- amorphous gallium-germanium-arsenic-selenium (19 at.% Ga, 33 at.% Ge, 18 at.% As and 30 at.% Se): ML-r²SCAN+rVV10 (remark: a learned potential made the glass) modulus of elasticity 49 GPa
- amorphous Si43La32Zr12P13 oxide: ML-r²SCAN+rVV10 (remark: a learned potential made the glass) modulus of elasticity 73 GPa
- amorphous tungsten-selenium (42 at.% W and 58 at.% Se): ML-r²SCAN+rVV10 (remark: a learned potential made the glass) modulus of elasticity 56 GPa
- amorphous Ti31Y29Hf24Si16 oxide: ML-r²SCAN+rVV10 (remark: a learned potential made the glass) modulus of elasticity 117 GPa
- amorphous Co38Cr50Y12: ML-r²SCAN (remark: a learned potential made the glass; the modulus is about 15% above a fully relaxed glass's) modulus of elasticity 95 GPa
- amorphous indium-tellurium (63 at.% In and 37 at.% Te): ML-r²SCAN+rVV10 (remark: a learned potential made the glass) modulus of elasticity 33 GPa
- a-Ti24.6Lu10.5O64.9: ML-r²SCAN+rVV10 (remark: a learned potential made the glass) modulus of elasticity 122 GPa
- a-Ti16.1Si9.3Nb6.8O67.8: ML-r²SCAN+rVV10 (remark: a learned potential made the glass) modulus of elasticity 83 GPa
- a-Al29.1W6.8O64.1: ML-r²SCAN+rVV10 (remark: a learned potential made the glass) modulus of elasticity 117 GPa
- a-Zr17Hf7.3Si4.7Ti4.3O66.7: ML-r²SCAN+rVV10 (remark: a learned potential made the glass) modulus of elasticity 127 GPa
- amorphous Sb38Se15Te29S18: ML-r²SCAN+rVV10 (remark: a learned potential made the glass) modulus of elasticity 20 GPa
- amorphous Si30In10Se60: ML-r²SCAN+rVV10 (remark: a learned potential made the glass) modulus of elasticity 19 GPa
- a-Zn32.2Sn8.8Zr3.1O55.9: ML-r²SCAN+rVV10 (remark: a learned potential made the glass) modulus of elasticity 106 GPa
- amorphous gallium-arsenic-tellurium (48 at.% Ga, 5 at.% As and 47 at.% Te): ML-r²SCAN+rVV10 (remark: a learned potential made the glass) modulus of elasticity 39 GPa
- cobalt-niobium-silicon-boron metallic glass (64 at.% Co, 9 at.% Nb, 18 at.% Si and 9 at.% B): ML-r²SCAN (remark: a learned potential made the glass; the modulus is about 15% above a fully relaxed glass's) modulus of elasticity 181 GPa
- amorphous Mg90Zr10 oxide: ML-r²SCAN+rVV10 (remark: a learned potential made the glass) modulus of elasticity 127 GPa